Neural-network predictions for materials that may not exist (not calculations):

Compound, Symmetry, Theory, Hole mass [m_e]
Rb2CuH3, C2/c, ML-DFT-r2SCAN, 3.9